Compound; Symmetry; Functional; Result
Sr2CoF6; Cmce; ML-r2SCAN+U; highest LO phonon frequency at Γ 479 1/cm
RbHg5Cl11; C2/m; ML-r2SCAN+rVV10; phonon free energy at 1000 K -519 meV per atom
LaZn3Cu8; R3m; ML-DFT-r2SCAN; R at λ = 633 nm 68 %
ZnAlCrO4; Imma; ML-r2SCAN+U; specific heat at constant volume at 298 K 0.59 J/g·K